These calculated values have been blurred a little, so none is exact.

Evaluating the W_sep for Fm-3m LaTe(100) on P63mc ZnO(10-10) (remark: this method failed a lab check: work of separation) with approximate r2SCAN+rVV10 gives about 1.15 J m-2.
For the W_sep for Ni (111) deposited on NaF (110) (remark: this method failed a lab check: a work of adhesion's change between two substrates), the approximate r2SCAN+rVV10 value is about 0.93 J m-2.
The approximate r2SCAN+rVV10 W_sep for a film of Ti₅Se₄ (100) on MgTa₂O₆ (101) (remark: this method failed a lab check: work of separation) is about 0.64 J m-2.
Approximate r2SCAN+rVV10 puts the W_sep for a film of AlF₃ (01-12) on Zr₃GeO₈ (001) at 1.2 J m-2.
The approximate r2SCAN+rVV10 number for the W_sep of a film of ZrH₂ (101) on Ni (100) is about 4.00 J m-2.
The approximate r2SCAN+rVV10 data give the W_sep for CuZn (110) deposited on PtSi (210) as about 2.77 J m-2.
The approximate r2SCAN+rVV10 functional places the W_sep for a film of Ba₃SnO (110) on Ti₆O (10-11) at about 1.09 J m-2.
As for a film of Sr₂Nb₅O₉ (001) on Pr₂O₂S (0001) (remark: this method failed a lab check: work of separation), the W_sep with approximate r2SCAN+rVV10 comes out at 1.65 J m-2.
In the approximate r2SCAN+rVV10 description of a film of MgNb₂O₆ (010) on GdAlO₃ (100), the W_sep is 2.1 J m-2.
The approximate r2SCAN+rVV10 functional places the W_sep for Fm-3m PrH2(111) on Pnma TaVO5(010) (remark: this method failed a lab check: work of separation) at about 1.35 J m-2.
Checked the approximate r2SCAN+rVV10 W_sep for a film of Cu₂GeS₃ (010) on AlSb (110) and got 0.71 J m-2.
Applied to a film of CoPt (101) on Cu₃Sn (100), approximate r2SCAN+rVV10 gives the W_sep as about 3.53 J m-2.
For Pm-3m PdCu3(100) on Fm-3m CaO(100) (remark: this method failed a lab check: work of separation), the approximate r2SCAN+rVV10 W_sep is about 0.83 J m-2.
Approximate r2SCAN+rVV10 puts the W_sep for a film of cubic PbTiO₃ (100) on tetragonal BaTiO₃ (100) at about 2.26 J m-2.
In the case of a film of Rh (100) on Si (100) (remark: this method failed a lab check: work of separation), the W_sep from approximate r2SCAN+rVV10 is about 5.6 J m-2.
Within the approximate r2SCAN+rVV10 approximation, the W_sep for Bi(0001) on NiSi(011) (MnP structure) takes the value about 1.38 J m-2.
For Pnma Ca2Si(001) on R-3c ScBO3(10-14), the W_sep expected from approximate r2SCAN+rVV10 is about 1.1 J m-2.
